{"compound": "K4SiO4", "space_group": "P-1, No. 2", "method": "ML-DFT-r2SCAN", "electron effective mass [m_e]": 0.5}
{"compound": "Co(IO3)2", "space_group": "P21", "system": "I migration by the vacancy mechanism, charge: 2, path: the easiest", "method": "ML-r2SCAN on a learned potential's paths", "migration barrier [eV]": 1.4}
{"compound": "Zn3Si2SnP6", "space_group": "Cm", "method": "ML-HSE06 with spin-orbit coupling where it matters, averaged at 300 K, over all directions", "mean hole mass in HSE06 [mₑ]": 0.5}
{"compound": "orthorhombic Rb2Se3 (110)/cubic C (111) interface", "method": "ML-r2SCAN+rVV10 with HSE06 band edges", "valence offset (film less substrate) [eV]": 1.1}
{"compound": "amorphous Hf0.8Ca0.2O1.8 on Si", "method": "ML-r2SCAN with hybrid band edges", "remark": "a learned potential made the glass; this method failed a lab check", "electron barrier [eV]": 1.7}
{"compound": "Cs12Cd4I15Cl5", "space_group": "C2, No. 5", "method": "ML-r2SCAN+rVV10", "remark": "without LO-TO splitting", "highest zone-center phonon [cm-1]": 211}
{"compound": "amorphous Si57Ca26Sr17 oxide", "method": "ML-DFT-r2SCAN", "remark": "a learned potential made the glass", "static dielectric constant": 8}
{"compound": "Ti3Cu2ZnNi6 (113)", "space_group": "P4/mmm, No. 123", "method": "ML-RPBE", "adsorption energy of N by RPBE [eV]": -1.2}